Q: What does ML-r²SCAN+rVV10 give for amorphous Al44Cr32P24 oxynitride with 47% N (remark: a learned potential made the glass)?
A: The ΔEf is -1.9 eV/atom.

Q: What does ML-r²SCAN+rVV10 with HSE06 band edges give for K2S(111)/ZnTe(110)?
A: The valence band offset ΔEv (positive if lower in the substrate) is 1.0 eV.